an ML model of a learned potential predicts that amorphous As0.46Te0.1Se0.44 has a density of 4.45 g/cm³.

ML-r²SCAN+rVV10 gives the ScNi2(100)/cubic HfO2(111) interface (remark: this method failed a lab check) a work of separation of 1.91 J/m².

ML-r²SCAN and r²SCAN+rVV10 gives C15H11MnN12 (P-1, triclinic) a static dielectric constant of 4.15.

ML-HSE06 + SOC gives the Ge–Si1−xSnx (x = 0.0625) heterointerface, coherently strained to (110)-oriented Ge (remark: this method failed a lab check) a hole barrier from the first layer into the second of 0.47 eV.

ML-r²SCAN+rVV10 gives amorphous Ta0.8Ti0.12Bi0.08O2.36 (remark: a learned potential made the glass) a Young's modulus of 90 GPa.

ML-r²SCAN gives the Se_Si + Si_Se antisite pair in MgSi2Se5 (Pmma, orthorhombic) (charge: 0) an energy to exchange two nearby atoms of 3.90 eV.

ML-HSE06 + SOC gives the GaAs–Si1−xGex (x = 0.75) heterointerface, coherently strained to (001)-oriented Si0.25Ge0.75 (remark: this method failed a lab check) an electron barrier from the first layer into the second of 0.01 eV.

ML-r²SCAN+rVV10 gives YSc3Te6 (Fdd2, orthorhombic) a bulk modulus of 40.5 GPa.

ML-HSE06 + SOC predicts that the HgxMg1−xSe (x = 0.6875)–CdSe1−xTex (x = 0.25) heterointerface, coherently strained to (110)-oriented AlSb (remark: this method failed a lab check) has a hole barrier from the first layer into the second of -0.11 eV.

an ML model of the study of adsorption in HSE06 (starting from r²SCAN's structures) gives Cu5C3N(10-13) surface (P3m1, trigonal) an adsorption energy of H by HSE06 of -0.76 eV.

ML-r²SCAN+rVV10 predicts that the Hf5Si3(0001)/orthorhombic WB(010) interface (remark: this method failed a lab check) has a work of separation of 4.31 J/m².

ML-r²SCAN+rVV10 with HSE06 band edges predicts that Os(0001) in contact with TiO2-terminated SrTiO3(001) (cubic perovskite type) has an electron barrier of 0.44 eV.